## Pm-3m Pd3Sn(111)/P2_1/m Ta2Se3(10-1) junction
ML-r2SCAN+rVV10 results
remark: this method failed a lab check
work of interfacial separation: 1.01 J/m^2

## Zr3In deposited on N-terminated diamond(111)
ML-r2SCAN with HSE06 band edges results
remark: this method failed a lab check
electron barrier height: 2.34 eV